ML-RPBE gives the (100) face of tetragonal Cr3Te8Pt2W9 [P4mm] an adsorption energy of N by RPBE of 0.55 eV.